Q: What does ML-HSE06 + spin-orbit coupling give for the interface of AlAs₀.₈₇₅Sb₀.₁₂₅ with Al₀.₂₅Ga₀.₇₅As, coherently strained to (001)-oriented Ge (remark: this method failed a lab check)?
A: The Ec(Al₀.₂₅Ga₀.₇₅As) - Ec(AlAs₀.₈₇₅Sb₀.₁₂₅) is 0.10 eV.